Provenance: each value below was estimated by a machine-learned model emulating the named method, and none was calculated or measured. Some random noise has been added.

For the work of separation after relaxation for Cu (111) bonded to TiN (001) (rock salt type) with 5.6e14 S atoms per square centimetre in between (remark: not checked against measurements), the estimated r2SCAN value is 0.71 J m-2.
The estimated r2SCAN+rVV10 relaxed work of adhesion for an interface holding 11.7 atoms of H per square nanometre between TiN (001) and WB (112) (α-MoB type) (remark: this method has passed no lab check, and failed one on pairs that react) is 0.89 J m-2.
For the work of adhesion (energy per area to part the interface into relaxed surfaces, leaving the impurity where the energy is lower) of Rh (111) in contact with LaPO4 (010) (monazite type) across an interface containing N at an areal density of 3.5 nm^-2 (remark: not checked against measurements), estimated r2SCAN yields about 0.3 J m-2.
Turning to Pd (001) on HfO2 (111) (baddeleyite structure) with O impurities at 4.1e14 cm⁻² between them (remark: not checked against measurements), the estimated r2SCAN relaxed interfacial work of separation amounts to about 0.9 J m-2.
